Surrogate-model predictions:

Calculations on ErZn12 on Si(110) with ML-r²SCAN with HSE06 band edges (remark: this method failed a lab check; 4f levels left out) yield a barrier height Φ<sub>Bn</sub> of 0.5 eV.